Estimates, from a fitted model

For each compound: ML-estimated thermal conductivity [W/(m K)]; ML-estimated maximum zone-centre phonon frequency [cm⁻¹]; ML-estimated Young's modulus [GPa]; ML-estimated Debye characteristic temperature [kelvin]; ML-estimated volume per atom [Å³]
Cd0.46Sr0.54F2: 2.1, 364, 79, 332, 14.65
Hf3K3Sb4: 4.4, 213, 46, 166, 30.5
Na2TiO3: 2.9, 766, 90, 469, 13.04
Zr0.112Hf1.008Ir0.98Sn0.9: 4.3, 211, 180, 247, 18.98
TiSiO4: 6.1, 1041, 240, 727, 10.76
tetragonal LaCrSeO (space group P4/nmm): 3.6, 453, 90, 274, 18.92
LaGaPt: 9, 198, 74, 196, 21.7
OOsPrSb: 6.3, 462, 130, 269, 19.58
Bi3W2Cl11O5: 0.74, 880, 34, 173, 23.0
cubic RbBiTe2 (space group Fm-3m): 0.65, 124, 39, 156, 38.0
Cs2Yb3HgCl13: 0.71, 301, 24, 148, 29.7
Ba5.64Mg0.36Co25S27: 1.5, 398, 100, 323, 17.50
Rb4S7Se3W4: 1.8, 459, 42, 174, 26.2
Pr3TiN0.873Cl0.027O0.05: 5.1, 403, 90, 232, 24.5
LiGa0.9Al0.1O2: 10, 749, 120, 554, 10.79
Ba5Eu6Zr2O18: 2.7, 606, 150, 368, 16.00